Ni(001)/andalusite-type Al2SiO5(001) by ML-r2SCAN+rVV10 (remark: this method failed a lab check) → work of separation 1.26 J/m²
ordered Ga1.75Al0.25O3 (P-1), (110) surface, from the bulk band edges by ML-HSE06 → ionisation energy 7.99 eV
LaSrSe2F (P4/nmm) by ML-r2SCAN → hole mass 1.58 m_e
Rb3Au3Bi2 (R-3m) by ML-r2SCAN and r2SCAN+rVV10 → high-frequency relative permittivity 9.5